PdTe₂/1L GeSe contact by ML-r2SCAN+rVV10 => unrelaxed work of separation 0.39 J/m²
TiN(110)/1L WSe₂ contact by ML-r2SCAN+rVV10 => unrelaxed work of separation 1.03 J/m²
Ru(0001)/1L Sb₂Te₃ contact by ML-r2SCAN+rVV10 => unrelaxed work of separation 1.99 J/m²
CoSi₂(111)/1L WS₂ contact by ML-r2SCAN+rVV10 => unrelaxed work of separation 0.36 J/m²
Hf(0001)/1L α-In₂Se₃ (octahedral In down) contact by ML-r2SCAN+rVV10 => unrelaxed work of separation 6.13 J/m²
Zn(0001)/1L SnS₂ contact by ML-r2SCAN+rVV10 => unrelaxed work of separation 0.52 J/m²
ZrC(100)/1L GaTe contact by ML-r2SCAN+rVV10 => unrelaxed work of separation 0.44 J/m²
monolayer arsenene on Pd(100) by ML-r2SCAN+rVV10 => unrelaxed work of separation 2.19 J/m²